According to ML-r2SCAN, Nb₂RuBe₂Al in Cm, monoclinic has a largest local moment of 0.234 μ_B.
At the ML-r2SCAN level, Y₃Pt₄Al₇ in C2/m, monoclinic shows an ε′(633 nm) of -7.7.
At the ML-r2SCAN level, NdSnAl in Pnma, orthorhombic (remark: probably metallic, and in good metals electrons carry most of the heat) shows a minimum lattice thermal conductivity κ_min of 0.598 W/(m K).
According to ML-r2SCAN, Gd₃CoIn₃Ge₂ in P6̄2m, hexagonal has an elastic constant C12 of 47 GPa.
According to ML-r2SCAN with spin–orbit coupling, Cs₁₀ScHBr₉Cl₃ in I4̄, tetragonal has a spin-splitting strength α in the conduction band of 0.0622 eV Å.
According to ML-r2SCAN, Ba₃CaGe₂ in Ibam, orthorhombic has a B/G of 1.83.
At the ML-r2SCAN+rVV10 level, CoNi₈ in I4/mmm, tetragonal shows an energy gain of the FM state over the most stable alternative spin configuration of 61 meV per magnetic atom.
According to ML-r2SCAN, AuNi₆Cu in P6̄m2, hexagonal has an ε″ (interband, 1.5 eV) of 26.3.
According to ML-r2SCAN+rVV10 shifted to the HSE06 gap, RbLiIrF₆ in P312, trigonal has a direct absorption onset at α = 10 μm⁻¹ of 4.71 eV.
At the ML-r2SCAN+rVV10 level, W(110) in contact with OsO₂(110) (rutile type) (remark: this method failed a lab check) shows a contact angle of 91 deg.
According to ML-r2SCAN+rVV10, platinum dibismuthide in Pnnm, orthorhombic has an ε″ (interband, 1.25 eV) of 33.7.
According to ML-r2SCAN, CoSr5Si6 in Cmmm has a predicted SOC-corrected band gap of 0.00 eV.
At the ML-r2SCAN level, KZnIO₆ in P312, trigonal shows a phonon band centre of 368 cm⁻¹.
According to ML-r2SCAN, Pd₃Pt₂Au₃ in Cmcm, orthorhombic has a predicted SOC-corrected band gap of 0.00 eV.
According to ML-r2SCAN, LaYCu2As4 in I4/mmm has a B/G of 1.87.
At the ML-r2SCAN level, V₆MoPt in I4/mmm, tetragonal shows a reflectance at 450 nm of 57.7 %.